Estimated by a model fitted to DFT

{"compound": "cubic BAs", "space_group": "F-43m", "system": "Ge at a B site paired with Mo substituting for B", "method": "ML-predicted HSE06", "binding energy, neutral complex from neutral partners [eV]": 0.16}
{"compound": "BeO", "space_group": "P63mc", "system": "+5 state of P on interstitial sites, wurtzite", "method": "surrogate r2SCAN", "migration barrier [eV]": 3.63}
{"compound": "α-quartz SiO2", "system": "single B atom replacing Si and one Zn atom in place of a host Si atom on neighbouring sites", "method": "ML-estimated HSE06", "binding energy (positive if they attract) (B_Si(-1) + Zn_Si(-1) → B_Si–Zn_Si(-2)) [eV]": 0.17}
{"compound": "wurtzite AlN", "space_group": "P63mc", "system": "nearest-neighbour pair of Ta substituting for Al and W at a site normally held by Al", "method": "ML-HSE06", "remark": "shallow levels aren't counted", "ε(+4/+3) − E_V [eV]": 1.43}
{"compound": "zinc-blende InP", "system": "interstitial Cu atom and the Be_i defect on neighbouring sites", "method": "ML-predicted HSE06", "neutral binding energy [eV]": 0.43}
{"compound": "bulk hexagonal BN", "system": "Zr substituting for B in the first coordination shell of one Zr atom in place of a host B atom", "method": "ML-HSE06", "pair binding energy for a Fermi level at mid-gap [eV]": -0.05}
{"compound": "wurtzite GaN", "system": "Y atom occupying a Ga site next to an O interstitial", "method": "ML-estimated HSE06", "binding energy (positive if they attract) (Y_Ga(0) + O_i(0) → Y_Ga–O_i(0)) [eV]": 0.54}
{"compound": "ZnTe", "space_group": "F-43m", "system": "one Nb atom in place of a host Zn atom immediately neighbouring the As_Zn substitutional defect", "method": "ML-predicted HSE06", "binding energy for E_F pinned at mid-gap [eV]": 0.53}
{"compound": "monoclinic HfO2", "system": "nearest-neighbor pair of a Co interstitial and I on the O site", "method": "surrogate HSE06", "association energy for I_O(+1) + Co_i(+2) → I_O–Co_i(+3) [eV]": -0.23}
{"compound": "α-Al2O3", "system": "one Li atom in place of a host Al atom in the first coordination shell of a single Zn atom replacing Al", "method": "surrogate HSE06", "neutral-state association energy [eV]": 0.54}
{"compound": "ceria (CeO2)", "system": "complex of an Y atom occupying a Ce site and a V_O vacancy", "method": "ML-estimated HSE06", "binding energy (positive if they attract) (between neutral defects) [eV]": 2.74}
{"compound": "MgO", "system": "diffusing I interstitials in the +1 charge state, rock-salt", "method": "ML-estimated r2SCAN", "long-range migration barrier [eV]": 1.82}